Approximate values: calculated results with some random noise added.

For Al on Sc's site next to Al on Sc's site in cubic Sc2O3 (Ia-3), we find the approximate HSE06 (+/0) level relative to the valence band maximum to be about 0.8 eV.
In the case of a Mg substitutional on Si paired with an interstitial H atom in low quartz (silica), the (0/-) level relative to the valence band maximum from approximate r²SCAN is about 2.48 eV.
The (0/-) level relative to the valence band maximum for a Re substitutional on W paired with a missing Se atom in 2H-tungsten diselenide, according to approximate HSE06, is about 0.58 eV.
Approximate HSE06 predicts the (+/0) level relative to the valence band maximum for an Al substitutional on Ga paired with an interstitial F atom in IGZO (P2/m, long-range-ordered alloy) (remark: Al_Ga–F_i(+1) can rearrange into a lower defect; Al_Ga–F_i can rearrange into a lower defect) to be 1.1 eV.
If approximate HSE06 is used for a Ga antisite on the As site in gallium arsenide, the resulting (0/-) level relative to the valence band maximum is about 0.98 eV.
Approximate r²SCAN predicts the (0/2-) level relative to the valence band maximum for a Mg substitutional on Hf paired with a Sn substitutional on Hf in monoclinic hafnia (P2_1/c) to be about 0.30 eV.
Next is Y on Ti's site next to a vacancy of O in anatase TiO2 (I41/amd) (remark: Y_Ti–v_O(+1) is lower with its parts further apart), where approximate r²SCAN puts the (2+/+) level relative to the valence band maximum at -0.35 eV.
In the approximate HSE06 description of a F substitutional on O paired with an In substitutional on Hf in monoclinic hafnia, the (0/2-) level relative to the valence band maximum is 4.92 eV.
The table lists the approximate r²SCAN (2+/-) level relative to the valence band maximum for N on O's site next to Zn on Ga's site in InGaZnO4 (P2/m, an ordered alloy) (remark: the host may rearrange around N_O–Zn_Ga(+2)) as about 0.75 eV.
Property: (+/0) level relative to the valence band maximum; system: a Ge substitutional on Al paired with a missing Al atom in aluminum nitride; approximate HSE06 value: about 1.50 eV.
For a system consisting of Si on Al's site next to a vacancy of O in rhombohedral LaAlO3 (R-3c), the approximate HSE06 (3+/2+) level relative to the valence band maximum is about 3.18 eV.
Entry for a Re substitutional on W paired with a missing W atom in 2H-tungsten diselenide: approximate HSE06 (0/-) level relative to the valence band maximum = 0.52 eV.
Q: What is the approximate PBE0 (2+/+) level relative to the valence band maximum for N on O's site in HfZrO4 (Pc, an ordered alloy)? A: 2.09 eV.
For Hf on Si's site next to interstitial F in alpha-quartz SiO2 (P3221) (remark: the host may rearrange around Hf_Si–F_i(0); Hf_Si–F_i can rearrange into a lower defect), the (0/-) level relative to the valence band maximum at the approximate r²SCAN level of theory is about 1.15 eV.
The short answer is that the approximate PBE0 (-/2-) level relative to the valence band maximum for a Nb substitutional on Zr paired with a Sr substitutional on Zr in monoclinic zirconium dioxide (P2_1/c) is 4.5 eV.
We consider a Ca substitutional on Hf paired with a Ti substitutional on Hf in monoclinic hafnia (remark: the host may rearrange around Ca_Hf–Ti_Hf(+1); the host may rearrange around Ca_Hf–Ti_Hf(0)), for which the approximate HSE06 (+/0) level relative to the valence band maximum is 0.25 eV.
[approximate r²SCAN] The (0/-) level relative to the valence band maximum for a Si antisite on the Hf site paired with a Ti substitutional on Hf in hafnon (hafnium silicate) is 3.04 eV.
This section concerns a Be substitutional on Al paired with an O substitutional on As in aluminum arsenide (remark: the host may rearrange around Be_Al–O_As(-2); at or just beyond a band edge in HSE06), whose (0/2-) level relative to the valence band maximum in approximate HSE06 is about 2.27 eV.
